Calculated results with some random noise added

When Te on As's site next to a vacancy of As in In0.5Ga0.5As, with In and Ga in alternate (001) planes (the real alloy is mostly random) is calculated with approximate HSE06, the fixed-charge binding energy (q = +2) is -0.06 eV.
When a single Mg atom replacing B and a vacancy on the B sublattice on neighbouring sites in cubic BN is calculated with approximate HSE06 (remark: Mg_B–v_B(0) can rearrange into a lower defect; Mg_B–v_B can rearrange into a lower defect), the energy lowering upon pairing, Mg_B(0) + v_B(0) → Mg_B–v_B(0) is 1.79 eV.
When Si on Hf's site next to interstitial H in HfZrO4 (Pc) (an ordered alloy) is calculated with approximate HSE06, the E_B (neutral) is 1.02 eV.
When the Al_Si-C_Si pair in 3C-SiC is calculated with approximate HSE06 (remark: Al_Si(0) may not be converged), the binding energy, neutral complex from neutral partners is 0.23 eV.
When a nearest-neighbor pair of a vacant In site and Zn at an In site in zinc-blende InP is calculated with approximate HSE06 (remark: Zn_In–v_In can rearrange into a lower defect; v_In can rearrange into a lower defect), the equilibrium binding energy at the conduction band's bottom is -0.64 eV.
We ran approximate HSE06 on a S atom occupying a Si site paired with Zn replacing a Si atom in silicon and found that its binding energy (positive if they attract) (S_Si(+2) + Zn_Si(-1) → S_Si–Zn_Si(+1)) is 1.72 eV.
We ran approximate HSE06 on the Al_Hf-Sn_Hf pair in monoclinic HfO2 (P21/c) and found that its energy gain upon Al_Hf(0) + Sn_Hf(0) → Al_Hf–Sn_Hf(0) is 0.37 eV.
We ran approximate HSE06 on the C_As-Se_As pair in cubic GaAs and found that its Fermi-level-dependent binding energy at the valence band's top is 0.09 eV.
We ran approximate HSE06 on a vacancy of O next to interstitial H in bixbyite Sc2O3 (remark: the atom fills the vacancy) and found that its charge-conserving binding energy for v_O(+1) + H_i(-1) → v_O–H_i(0) is 1.54 eV.
When Ca on Al's site next to a vacancy of N in wurtzite AlN (P63mc) is calculated with approximate HSE06, the energy lowering upon pairing, Ca_Al(-1) + v_N(+1) → Ca_Al–v_N(0) is 1.49 eV.
When the N_O-H_i pair in orthorhombic Si2N2O is calculated with approximate HSE06, the complex binding energy with E_F at mid-gap is 2.84 eV.
We ran approximate HSE06 on Ag on Zn's site next to interstitial H in wurtzite ZnO and found that its Fermi-level-dependent binding energy at the conduction band's bottom is 1.23 eV.
When the Sn_Si substitutional defect and one N atom in place of a host O atom side by side in quartz (SiO2) (P3221) is calculated with approximate HSE06, the association energy for N_O(-1) + Sn_Si(0) → N_O–Sn_Si(-1) is 0.3 eV.
We ran approximate HSE06 on fluorine substituting for oxygen paired with substitutional molybdenum on the indium sublattice in c-In2O3 and found that its binding energy at E_F = the conduction band's bottom is -0.03 eV.
We ran approximate HSE06 on a complex of cadmium substituting for gallium and substitutional cadmium on the gallium sublattice in wurtzite GaN (P63mc) and found that its equilibrium binding energy at mid-gap is -0.54 eV.
When substitutional Al on the La sublattice next to a H_i interstitial in hexagonal La2O3 is calculated with approximate HSE06, the binding energy of the pair in charge state +1 is 1.33 eV.
We ran approximate HSE06 on the O_i defect paired with an interstitial O atom at nearest-neighbour distance in m-ZrO2 and found that its complex binding energy for total charge -4 is -0.53 eV.
When germanium on the gallium site next to titanium at a gallium site in β-Ga2O3 (C2/m) is calculated with approximate HSE06, the energy gain upon Ge_Ga(+1) + Ti_Ga(0) → Ge_Ga–Ti_Ga(+1) is -0.26 eV.
When the nearest-neighbour pair of Ti occupying one Al site and substitutional C on the O site in α-Al2O3 is calculated with approximate HSE06, the fixed-charge binding energy for C_O(0) + Ti_Al(+1) → C_O–Ti_Al(+1) is 0.43 eV.
We ran approximate HSE06 on the Ta_W-V_W pair in 2H-WS2 and found that its E_B (neutral) is -0.05 eV.
When Ga on Cd's site next to a vacancy of Cd in zinc-blende CdTe is calculated with approximate HSE06, the binding energy (positive if they attract) (Ga_Cd(+1) + v_Cd(-2) → Ga_Cd–v_Cd(-1)) is 0.62 eV.
When the V_Ge-H_i pair in rutile GeO2 (P42/mnm) is calculated with approximate HSE06 (remark: the host may rearrange around v_Ge–H_i(0); v_Ge–H_i can rearrange into a lower defect; the host may rearrange around v_Ge(-1); v_Ge can rearrange into a lower defect), the reaction energy gain for v_Ge(-1) + H_i(+1) → v_Ge–H_i(0) is 2.56 eV.
When S on C's site next to Sn on C's site in diamond is calculated with approximate HSE06 (remark: S_C–Sn_C(-2) has rearranged away from the named sites; the host may rearrange around S_C–Sn_C(-2); S_C–Sn_C(-2) may not be converged), the binding energy of the -2 complex is 2.04 eV.
When the H_i defect next to H at an interstitial site in diamond-cubic Ge (Fd-3m) is calculated with approximate HSE06, the binding energy (positive if they attract) (H_i(-1) + H_i(+1) → H_i–H_i(0)) is 2.12 eV.
We ran approximate HSE06 on an Al_Sn substitution next to substitutional Al on the Sn sublattice in cassiterite (SnO2) and found that its equilibrium binding energy at the valence band's top is 0.34 eV.
When Mg on Cu's site next to a vacancy of O in cuprite (Cu2O) is calculated with approximate HSE06 (remark: the host may rearrange around Mg_Cu(-1)), the Fermi-level-dependent binding energy at the conduction band's bottom is 0.51 eV.
When the nearest-neighbour pair of an empty O lattice site and a single Sn vacancy in litharge-type SnO is calculated with approximate HSE06, the binding energy (positive if they attract) (Fermi level at the conduction band's bottom) is 0.41 eV.